Source of all values: a machine-learned model estimating the named method's output, not calculations or measurements. Some random noise has been added.

Modelling a complex of one Ag atom in place of a host Ge atom and an extra Fe atom between lattice sites at nearest-neighbour separation in Ge (remark: all defects neutral) with ML-HSE06, one finds that the pairwise binding energy is 1.6 eV.
Question: For the defect in Si (Fd-3m) made by adding one Ag atom in an interstitial position to a vacancy whose nearest neighbours include one Al, what is the trap binding energy (last interstitial only, all species neutral, positive if trapped) in ML-HSE06? Answer: 3.51 eV.
We report the ML-HSE06 pairing energy (isolated neutral defects minus neutral pair, positive if bound) for Si at a site normally held by Ge with Cu at an interstitial site as its nearest neighbour in Ge (Fd-3m) as about -0.25 eV.
According to ML-r2SCAN, the dopant segregation energy (best interface site relative to the semiconductor interior, negative if the interface is preferred) for P substituting for Si sitting between the BaSi6 (relaxed from COD 8103027) film and the Si(001) surface (remark: an idealized interface) equals -1.1 eV.
Applied to Hf3Ge2 (U3Si2 type) on Si(001) with C occupying one Si site at the interface (remark: an idealized interface), ML-r2SCAN gives the segregation energy per atom (most stable interface position minus a position inside the semiconductor) as -1.0 eV.
ML-HSE06 puts the binding energy (cost of moving the two defects far apart, all species neutral) for a pair of adjacent defects in silicon comprising a single Bi atom replacing Si and the C_i defect at 0.56 eV.
For the Mo_i defect at the plane of contact between amorphous ZrO1.71N0.19 and SiGe3(001) (remark: an idealized interface; a learned potential made the glass), the interfacial segregation energy (energy at the preferred interface site, taking the semiconductor interior as zero) expected from ML-r2SCAN is about -1.5 eV.
Within the ML-r2SCAN approximation, the relaxed work of adhesion for Ba(110) deposited over an amount of O equivalent to 0.50 ML on TaN-ended ε-Fe2N-type Ta2N(10-11) (remark: not checked against measurements) takes the value 1.42 J/m2.
The ML-HSE06 result for the defect-pair binding energy of one Li atom in place of a host Al atom next to Ru at an interstitial site in AlAs (F-43m) (remark: all defects neutral) is 2.7 eV.
The ML-r2SCAN+rVV10 data give the impurity-modified work of separation for Cu(001) deposited over 0.27 ML of O on TiSi-ended Mn5Si3-type Ti5Si3(0001) (remark: this method has passed no lab check, and failed one on pairs that react) as about 1.8 J/m².
With exchange and correlation described by ML-HSE06, the stepwise interstitial binding energy for an extra Cr atom between lattice sites attached to a vacancy with one In on neighbouring lattice sites in Si (remark: all defects neutral) is 1.91 eV.
ML-HSE06 | the Sr_Ge substitutional defect and substitutional Ba on the Ge site in adjacent positions in the Ge lattice (remark: all defects neutral) | defect-pair binding energy | 2.1 eV
For the relaxed adhesion energy (work per area to split the interface, minimized over which surface keeps the impurity) of an overlayer of Li(110) on N-ended ε-Fe2N-type Ta2N(-12-11) with an amount of S equivalent to 0.17 ML at the buried interface (remark: this method has passed no lab check, and failed one on pairs that react), ML-r2SCAN+rVV10 yields 2.10 J/m².
For a system consisting of the interface between In(101) and rock salt-type NaF(001) containing Al at 7.0 atoms per nm² (remark: not checked against measurements), the ML-r2SCAN film-substrate work of separation (including relaxation, with the impurity remaining on the surface where it is more stable) is 0.5 J/m².
Going by ML-HSE06, the neutral-state binding energy for a defect pair in SiGe (F-43m) with an extra N atom between lattice sites next to Bi on the Ge sublattice should be 0.6 eV.
